Estimated by a model fitted to DFT

crystal  method  remark  result
Pm-3m MgAu(110) on Ia-3 AgSbF6(100)  ML-r2SCAN+rVV10  this method failed a lab check: work of separation  ideal work of separation (W_sep) 1.44 J/m^2
P4/nmm InBi(102) on Cmc21 Zn2PN3(100)  ML-r2SCAN+rVV10  this method failed a lab check: work of separation  ideal work of separation (W_sep) 0.65 J/m^2
LaPd₃(111)/CaPtF₆(011̄2)  ML-r2SCAN+rVV10  this method failed a lab check: work of separation  ideal work of separation (W_sep) 2.04 J/m^2
CuAu(110)/NbP(001)  ML-r2SCAN+rVV10  -  ideal work of separation (W_sep) 3.64 J/m^2
Pd₂Ge(101̄0)/PtSn(101̄1)  ML-r2SCAN+rVV10  -  ideal work of separation (W_sep) 2.78 J/m^2
Ti₂AlN(0001)/Nb₃Pt(111)  ML-r2SCAN+rVV10  -  ideal work of separation (W_sep) 4.38 J/m^2
Er(0001)/IrO₂(110)  ML-r2SCAN+rVV10  -  ideal work of separation (W_sep) 5.91 J/m^2
Li₂Te(110)/Na₂HgO₂(001)  ML-r2SCAN+rVV10  -  ideal work of separation (W_sep) 0.36 J/m^2
In(101)/K₂Te(110)  ML-r2SCAN+rVV10  this method failed a lab check: work of separation  ideal work of separation (W_sep) 0.46 J/m^2
P63/mmc NiSb(0001) on R3c Ag3AsS3(11-20)  ML-r2SCAN+rVV10  this method failed a lab check: work of separation  ideal work of separation (W_sep) 1.8 J/m^2
YSi(001)/NaBr(100)  ML-r2SCAN+rVV10  this method failed a lab check: work of separation  ideal work of separation (W_sep) 0.45 J/m^2
Ti(0001)/HfO₂(100) (polar orthorhombic hafnia type) stack  ML-r2SCAN+rVV10  this method failed a lab check: a work of adhesion's change between two substrates  separation work 3.08 J/m^2
Pt(001)/rock salt-type NaCl(110) stack  ML-r2SCAN+rVV10  this method failed a lab check: a work of adhesion's change between two substrates  separation work 0.73 J/m^2
C2/m As2Te3(001) on R-3m NaTmS2(10-14)  ML-r2SCAN+rVV10  -  ideal work of separation (W_sep) 0.38 J/m^2
ScPt₃(110)/MoN(101̄0)  ML-r2SCAN+rVV10  -  ideal work of separation (W_sep) 3.58 J/m^2
Th(100)/PtGe₂(110)  ML-r2SCAN+rVV10  -  ideal work of separation (W_sep) 2.84 J/m^2
Fm-3m PbSe(110) on P42/mnm MgF2(110)  ML-r2SCAN+rVV10  -  ideal work of separation (W_sep) 0.32 J/m^2
HfS₃(001)/rhombohedral InSe(0001)  ML-r2SCAN+rVV10  -  ideal work of separation (W_sep) 0.28 J/m^2
BaCO₃(001)/Cu₂HgSiSe₄(110)  ML-r2SCAN+rVV10  -  ideal work of separation (W_sep) 0.36 J/m^2
VB₂(101̄1)/MoP(0001)  ML-r2SCAN+rVV10  -  ideal work of separation (W_sep) 5.28 J/m^2
HfTe₂(0001)/Re(0001)  ML-r2SCAN+rVV10  -  ideal work of separation (W_sep) 1.25 J/m^2
NbAs₂(201̄)/Rh(111)  ML-r2SCAN+rVV10  -  ideal work of separation (W_sep) 3.51 J/m^2
CoB(110)/GaF₃(101̄4)  ML-r2SCAN+rVV10  this method failed a lab check: work of separation  ideal work of separation (W_sep) 0.99 J/m^2
Pm-3n Nb3Te(110) on Fd-3m ZrMo2(110)  ML-r2SCAN+rVV10  -  ideal work of separation (W_sep) 6.26 J/m^2
TiAl₃(001)/Cs₂O(101̄4)  ML-r2SCAN+rVV10  this method failed a lab check: work of separation  ideal work of separation (W_sep) 0.64 J/m^2
Mo₃Ga(111)/AuZn(111)  ML-r2SCAN+rVV10  -  ideal work of separation (W_sep) 3.39 J/m^2
Nb(100)/Ca₂Si(100)  ML-r2SCAN+rVV10  this method failed a lab check: work of separation  ideal work of separation (W_sep) 1.8 J/m^2
Ta₂C(0001)/CrI₃(0001)  ML-r2SCAN+rVV10  this method failed a lab check: work of separation  ideal work of separation (W_sep) 1.36 J/m^2
SiO₂(100) [P4₃2₁2]/TlAgTe(001)  ML-r2SCAN+rVV10  -  ideal work of separation (W_sep) 1.93 J/m^2
Sc(0001) on ZrO2-ended BaZrO3(001) (cubic perovskite structure)  ML-r2SCAN+rVV10  this method failed a lab check: a work of adhesion's change between two substrates  separation work 1.83 J/m^2
HfN(100)/orthorhombic BaTiO₃(010)  ML-r2SCAN+rVV10  this method failed a lab check: work of separation  ideal work of separation (W_sep) 1.94 J/m^2
Ta₂Se(001)/HfSiS(001)  ML-r2SCAN+rVV10  -  ideal work of separation (W_sep) 0.6 J/m^2